Surrogate-model predictions for known or invented materials (not simulated directly).

With ML-r²SCAN, we obtain for monoclinic H$_2$CeO$_3$ [C2/m] a m$_e$* (DOS) of 42 m₀.

Calculations on rhombohedral K$_4$TaNb$_3$Pb$_4$Cl$_{24}$ [R3m] with ML-r2SCAN+U+rVV10 yield a m$_e$* (DOS) of 8.8 m₀.

Calculations on triclinic Ca$_{10}$BiNb$_5$O$_{24}$ [P1] with ML-r²SCAN yield a m$_e$* (DOS) of 5.1 m₀.

Calculations on monoclinic Na$_2$CrSn$_2$S$_6$ [C2/m] with ML-r²SCAN yield a m$_e$* (DOS) of 1.57 m₀.

With ML-r2SCAN+rVV10, we obtain for tetragonal K$_2$OsBr$_4$F$_2$ [I4/m] a m$_e$* (DOS) of 18.7 m₀.

With ML-r²SCAN, we obtain for monoclinic Rb$_3$Fe(CN)$_6$ [P2$_1$/c] a m$_e$* (DOS) of 11.2 m₀.

With ML-r²SCAN, we obtain for monoclinic La$_3$ScN$_4$ [P2/c] a m$_e$* (DOS) of 0.56 m₀.

Calculations on cubic Rb$_2$InWF$_6$ [Fm$\bar{3}$m] with ML-r2SCAN+U yield a m$_e$* (DOS) of 1.25 m₀.